A fitted model's guesses for real and hypothetical materials (not simulated directly).

With ML-DFT-r2SCAN, we obtain for diamond (111) covered by WSi2 an interface energy of 3.80 J m⁻².

With ML-DFT-r2SCAN, we obtain for HfRu on BeTe(110) an interface energy of 1.06 J m⁻².

Calculations on AlP (001) covered by ScSe with ML-DFT-r2SCAN yield an interface energy of 0.25 J m⁻².

Calculations on ReSi on ZnO(10-10) with ML-DFT-r2SCAN yield an interface energy of 0.76 J m⁻².